Properties predicted by machine learning for known or invented materials

## amorphous B48Si45Al7 oxide
ML-r2SCAN+rVV10 results
remark: a learned potential made the glass
formation energy E$_f$: -2.78 eV per atom

## TiPd$_5$Se$_8$ (F$\bar{4}$3m)
ML-r²SCAN results
shear modulus: 16.3 GPa

## non-crystalline 59TeO$_2$-38BaO-3ZrO$_2$ (mol%)
ML-r2SCAN with HSE06's shift results
remark: a learned potential made the glass; this method failed a lab check
estimated Tauc gap: 3.83 eV

## CoFe (Pmma), (100) surface plane
ML-RPBE results
RPBE adsorption energy of H: -0.50 eV

## non-crystalline 49.6SiO$_2$-21.1Al$_2$O$_3$-18La$_2$O$_3$-11.3Y$_2$O$_3$ (mol%)
ML-HSE06 results
remark: a learned potential made the glass
estimated E$_g$ including tail states: 5.62 eV

## Ba$_8$FeNi$_3$W$_4$O$_{24}$ (I4/mmm)
ML-r2SCAN+U results
estimated band gap: 1.82 eV

## Sc$_2$GeO$_2$S$_3$ (Pnma)
ML-r²SCAN results
hole effective mass m$_p$*: 1.12 mₑ

## In$_{0.25}$Al$_{0.75}$As$_{0.3125}$P$_{0.6875}$/Ga$_{0.25}$In$_{0.75}$P heterojunction, (001) orientation, at the in-plane lattice constant of In$_{0.25}$Ga$_{0.75}$As
ML-HSE06 with spin–orbit coupling results
remark: this method failed a lab check
ΔE$_v$ (first layer relative to the second layer): -0.13 eV